Estimated by a model fitted to DFT

According to ML-estimated HSE06, a Se_O substitution next to W substituting for Hf in monoclinic HfO2 (P21/c) (remark: shallow levels aren't counted) has a transition level above valence band (+8/+6) of 0.42 eV. At the ML-estimated HSE06 level, Ti on Hf's site next to Zn on Hf's site in HfZrO4 (Pc) (an ordered alloy) (remark: shallow levels aren't counted) shows a transition level above valence band (+1/0) of 0.62 eV. At the ML-HSE06 level, a complex of substitutional Ag on the C sublattice and Ag on the C site in 4H-SiC (P63mc) (remark: shallow levels aren't counted) shows a +1/0 ionization level above the VBM of 0.9 eV.